Estimated by a model fitted to DFT

As on O's site next to I on O's site in monoclinic HfO2 (P21/c) was studied in ML-hybrid DFT (HSE06) (remark: shallow levels aren't counted), where its (6+/4+) transition level below the conduction band equals 4.29 eV. Within ML-predicted hybrid DFT (HSE06), O on C's site next to interstitial Li in 3C-SiC (F-43m) (remark: shallow levels aren't counted) is found to have a (3+/2+) triple donor level below the conduction band of 1.18 eV. A substitutional Zn impurity at the Si site adjacent to a substitutional Zr impurity at the Si site in low quartz (silica) was studied in ML-hybrid DFT (HSE06) (remark: shallow levels aren't counted), where its (1-/2-) double acceptor level below the conduction band equals 4.68 eV. Within ML-estimated hybrid DFT (HSE06), substitutional Au adjacent to substitutional Zn in silicon (remark: shallow levels aren't counted) is found to have a (0/1-) acceptor level below the conduction band of 0.76 eV. Within ML-hybrid DFT (HSE06), a substitutional Cd impurity at the Ge site adjacent to a substitutional Sb impurity at the Ge site in rutile germanium dioxide (remark: shallow levels aren't counted) is found to have a donor ionization energy (1+/0) of 3.27 eV. Within ML-estimated hybrid DFT (HSE06), a substitutional Cl impurity at the O site adjacent to Cl at an interstitial site in rutile titanium dioxide (P4_2/mnm) (remark: shallow levels aren't counted) is found to have a (4+/2+) transition level below the conduction band of 2.92 eV. A substitutional As impurity at the Zr site adjacent to a substitutional Ca impurity at the Zr site in monoclinic zirconia was studied in surrogate hybrid DFT (HSE06) (remark: shallow levels aren't counted), where its (3-/5-) transition level below the conduction band equals 0.24 eV. Within ML-estimated hybrid DFT (HSE06), a substitutional Y impurity at the Al site adjacent to Cl at an interstitial site in corundum (alumina) (remark: shallow levels aren't counted) is found to have a donor ionization energy (1+/0) of 4.91 eV. Within estimated hybrid DFT (HSE06), a substitutional Ge impurity at the Al site adjacent to a substitutional Sn impurity at the Al site in aluminum nitride (remark: shallow levels aren't counted) is found to have a (2+/0) transition level below the conduction band of 1.69 eV. Within ML-hybrid DFT (HSE06), In on Hf's site next to P on Hf's site in HfZrO4 (Pc) (an ordered alloy) (remark: shallow levels aren't counted) is found to have a (0/2-) transition level below the conduction band of 1.17 eV. A B-on-N antisite defect adjacent to a substitutional Mo impurity at the B site in h-boron nitride was studied in estimated hybrid DFT (HSE06) (remark: shallow levels aren't counted), where its (2+/1+) double donor level below the conduction band equals 4.93 eV. Within ML-predicted hybrid DFT (HSE06), a substitutional Ca impurity at the Si site adjacent to Cl at an interstitial site in sinoite (disilicon dinitride oxide) (remark: shallow levels aren't counted) is found to have a (1-/2-) double acceptor level below the conduction band of 2.57 eV.